Estimates, from a fitted model

# ML-estimated energy gap [eV]; ML-estimated rigidity modulus [GPa]; ML-estimated thermal conductivity λ [W/(cm K)]
RbSbO2 is 2.96 13.4 0.0155
Ba8B5O15F is 5.41 24.5 0.0157
Rb3S is 2.07 2.41 0.098
CsGe0.9O0.1I3 is 1.51 6.5 0.00356
As0.089Cd0.2348O1.972Zn0.7042 is 3.72 34.7 0.0285
Al2Cs2Cl6 is 4.61 7.7 0.0078
BaSiHgSe4 is 2.71 15.8 0.0053
BaCo0.4Mg0.6TeF is 1.44 23.7 0.0138
Zn0.22Cd0.78Se is 1.82 17.6 0.0325
Zn0.64Mn0.36S is 3.27 26.0 0.0409
CrK4Br2O10 is 2.91 12.3 0.0108
YAgGeS4 is 2.61 22.6 0.0100
Bi0.4Sb1.6Se2.73S0.27 is 1.00 15.8 0.0061
Cd0.06In0.84Te0.16As0.94 is 0.61 24.9 0.0294
Cd0.59Mg0.41Se is 2.65 15.4 0.0287
Sn2Tb3B3Sb6O28 is 3.50 58 0.0350
PtSn9Sr2N8 is 1.05 35.7 0.0302
Sr2Sb2S7 is 2.05 17.5 0.0095
HoSbTe6As4 is 0.58 21.1 0.0068
CuIn3Bi2Te2 is 0.24 16.4 0.0096
Li2GePbS3.6Se0.4 is 2.28 19.9 0.0097
Sr3Ti2Si3O12 is 1.53 66 0.0277
RuS0.3Se1.7 is 0.95 101 0.084
Na0.5Ge0.85Sb0.15Pb1.75S4 is 1.98 15.4 0.0054
Cr2Sr2S3O2 is 1.55 41.8 0.0223
CaMg2AlN2.94P0.06 (P6_3/mmc) is 3.28 75 0.0444
Pb0.94Sr0.06I2 is 2.46 7.3 0.0052
Pd0.4Ni0.6SiSe3 is 1.05 17.2 0.0323
MgBe2P0.2N1.8 (P-3m1) is 3.78 137 0.161
Lu0.1Cr0.9SbSe3 is 0.69 22.5 0.0086
Cu2S0.75Se0.25 is 1.69 24.2 0.0094
Sr3P3FO10 is 7.50 35.9 0.0141